formula	method	remark	energy of formation [eV/atom]
amorphous Hf36Lu27Ni21Si16 oxide	ML-r2SCAN+rVV10	a learned potential made the glass	-3.34